These calculated values have been blurred a little, so none is exact.

This section concerns the magnesium-vacancy pair (Mg_Ga–V_Ga) in wurtzite GaN (#186) (remark: Mg_Ga–v_Ga(-4) may not be converged; Mg_Ga–v_Ga can rearrange into a lower defect), whose pair binding energy for Mg_Ga[−] + V_Ga[3−] -> (Mg_Ga-V_Ga)[4−] (isolated defects minus complex) in approximate r2SCAN is -1.80 eV.
As for the vacancy-vacancy pair (V_S–V_S) in zinc-blende ZnS (#216), the pair binding energy for V_S[2+] + V_S[2+] -> (V_S-V_S)[4+] (isolated defects minus complex) with approximate r2SCAN comes out at -1.59 eV.
Next is the vacancy-hydrogen pair (V_O–Hᵢ) in hexagonal La₂O₃, where approximate HSE06 puts the pair binding energy for V_O[2−] + Hᵢ[−] -> (V_O-Hᵢ)[3−] (isolated defects minus complex) at 0.49 eV.
Turning to the vacancy-vacancy pair (V_Ga–V_P) in zinc-blende GaP (remark: the host may rearrange around v_Ga–v_P(-4); v_Ga can rearrange into a lower defect; v_P can rearrange into a lower defect), the approximate r2SCAN pair binding energy for V_Ga[3−] + V_P[−] -> (V_Ga-V_P)[4−] (isolated defects minus complex) amounts to about 0.40 eV.
Approximate HSE06 pair binding energy for Fermi level at the host's own trapped hole's level (isolated defects minus complex) for the fluorine-zirconium pair (F_O–Zr_Sc) in cubic Sc₂O₃: about -0.30 eV.
Here the pair binding energy for V_Ga[0] + V_P[+] -> (V_Ga-V_P)[+] (isolated defects minus complex) for the vacancy-vacancy pair (V_Ga–V_P) in cubic GaP (remark: v_Ga can rearrange into a lower defect; v_P can rearrange into a lower defect) is given by approximate HSE06 as 1.84 eV.
In this work, the pair binding energy for E_F = E_v + E_g/2 (isolated defects minus complex) for the beryllium-germanium pair (Be_C–Ge_C) in diamond (C) at the approximate HSE06 level is about 0.86 eV.
Q: What is the approximate HSE06 pair binding energy for E_F = E_v + E_g/2 (isolated defects minus complex) for Mg on In's site next to Mg on In's site in zinc-blende InP (F-43m)? A: about -0.20 eV.
Using approximate PBE0, we find that the pair binding energy for Sc_Hf[+] + Sn_Hf[+] -> (Sc_Hf-Sn_Hf)[2+] (isolated defects minus complex) for the scandium-tin pair (Sc_Hf–Sn_Hf) in monoclinic HfO₂ (#14) (remark: the host may rearrange around Sc_Hf(+1)) is -0.23 eV.
Entry for the barium-hydrogen pair (Ba_Hf–Hᵢ) in monoclinic HfO₂: approximate HSE06 pair binding energy for Ba_Hf[2−] + Hᵢ[+] -> (Ba_Hf-Hᵢ)[−] (isolated defects minus complex) = about 0.7 eV.
For the pair binding energy for n-type limit, E_F = E_c (isolated defects minus complex) of interstitial H next to interstitial H in rhombohedral LaAlO3 (R-3c), approximate HSE06 yields -0.20 eV.
Note that the approximate HSE06 pair binding energy for E_F = E_v + E_g/2 (isolated defects minus complex) for the silicon-tellurium pair (Si_Sb–Te_Sb) in cubic GaSb is 0.4 eV.
The pair binding energy for Hf_Zr[0] + V_Zr[0] -> (Hf_Zr-V_Zr)[0] (isolated defects minus complex) obtained with approximate r2SCAN for the hafnium-vacancy pair (Hf_Zr–V_Zr) in baddeleyite (ZrO₂) (remark: the host may rearrange around Hf_Zr–v_Zr(0); Hf_Zr–v_Zr can rearrange into a lower defect; the host may rearrange around v_Zr(0); v_Zr can rearrange into a lower defect) is 0.09 eV.
